Estimates for ideal, clean interfaces

Pm-3m LaMg(110) on Fd-3m ZrW2(100) by surrogate r2SCAN+rVV10 → W_sep 2.97 J m-2
InP(110) (F-43m)/SrHfO3(010) (Pnma) junction by surrogate r2SCAN+rVV10 → W_sep 0.77 J m-2
YPt3(110) (Pm-3m)/MoSe2(0001) (P6_3/mmc) junction by surrogate r2SCAN+rVV10 (remark: this method failed a lab check: work of separation) → W_sep 1.58 J m-2
Hf(10-11) (P6_3/mmc)/Ti2O3(11-20) (R-3c) junction by surrogate r2SCAN+rVV10 → W_sep 3.01 J m-2
Co(0001) (P6_3/mmc)/PdAs2(100) (Pa-3) junction by surrogate r2SCAN+rVV10 → W_sep 2.54 J m-2
V(110) on CaMoO4(001) (scheelite structure) by surrogate r2SCAN+rVV10 (remark: this method failed a lab check: a work of adhesion's change between two substrates) → W_sep 2.57 J m-2
LaSeF(10-12) (P6_3/mmc)/Si3N4(10-10) (P6_3/m) junction by surrogate r2SCAN+rVV10 → W_sep 1.68 J m-2
TiS2(0001) (P-3m1)/CrGeTe3(0001) (R-3) junction by surrogate r2SCAN+rVV10 → W_sep 0.31 J m-2